Ba$_4$As$_2$S [Pnma, #62], (102) surface plane | ML-r2SCAN+rVV10 | ionization energy 2.50 eV
CrWO$_3$ [P-1, #2], (011) surface plane | ML-r²SCAN | ionization energy 4.26 eV
CsK4RbZnCoO5 [P42/mnm], (100) surface | ML-r²SCAN | ionization energy 1.64 eV
BaGeRh8O12F6 [P2/m], (001) surface | ML-r²SCAN | ionization energy 5.26 eV
Cs$_3$Y$_6$Sb$_2$AsSe$_6$ [P-31m, #162], (2-1-12) surface plane | ML-r2SCAN+rVV10 | ionization energy 3.66 eV
Dy$_2$S$_2$O$_7$ [P-1, #2], (100) surface plane | ML-r²SCAN (remark: 4f levels left out) | ionization energy 6.68 eV
MgMnS$_2$ [P4$_2$/m, #84], (121) surface plane | ML-r²SCAN | ionization energy 5.69 eV
K$_6$MoP$_4$ [P6$_3$mc, #186], (10-10) surface plane | ML-r2SCAN+rVV10 | ionization energy 2.17 eV
ordered CdTe$_{0.5}$S$_{0.5}$ [R3m, #160], (11-20) surface plane | ML-r²SCAN | ionization energy 5.61 eV
SiS$_2$ (silicon(IV) sulfide) [Ibam, #72], (110) surface plane | ML-r²SCAN | ionization energy 6.50 eV
TlFeS$_3$ [Pnma, #62], (110) surface plane | ML-r2SCAN+U | ionization energy 5.27 eV
RbMgScS3 [Cmcm], (010) surface | ML-r2SCAN+rVV10 | ionization energy 3.46 eV